Task: estimate the ML-DFT-r2SCAN result for Tm2Ti3Tl4S17 (space group I-42d).
Answer: distance to the next conduction band 0.01 eV

Q: What does ML-r2SCAN+SOC give for rhombohedral Ba2RaNb6P6O33 (space group R3m, #160)?
A: The valence spin splitting coefficient α is 0.0642 eV Å.

Q: What does ML-r2SCAN+rVV10 give for Ca2HfSe4 (space group Pbam)?
A: The estimated least direct gap with spin-orbit coupling is 1.23 eV.

Task: estimate the ML-HSE06+D3, of the electrons alone, at long wavelengths result for orthorhombic RhAsS3 (space group Pnma, #62).
Answer: birefringence 0.614